Estimates, from a fitted model

For each compound: ML-estimated highest Γ-point phonon frequency [THz]; ML-estimated thermal conductivity κ [W/(m K)]; ML-estimated shear modulus G [GPa]
H6MnZn2 (Fm-3m, cubic) = 54.4, 2.73, 26
Br2O7Pr2Ru2 = 22.1, 2.57, 33
Ba5Zn2Fe2Si3O16 = 28.8, 2.21, 43
CuBi(ZrSe3)2 = 7.36, 1.01, 21
Ag2H6Zr (Fm-3m, cubic) = 54.7, 11.8, 24
AlF6Li2Na = 20.6, 3.00, 35
Al5Bi3O12 = 27.1, 5.4, 71
LiAuRh2 = 10.1, 67, 61
KAuS2 = 10.8, 1.21, 11
O6Sr6Te3Tm2 = 15.9, 1.95, 32
Ba2ILiO6 = 21.1, 2.24, 48
GaO3Ti4 = 16.6, 4.63, 90
FSeSr = 11.0, 1.80, 25
Si0.08WC0.92 = 21.8, 65, 270
erbium oxyfluoride (ErOF) = 15.7, 5.3, 74
Mg0.48Fe0.52O = 15.7, 7.9, 77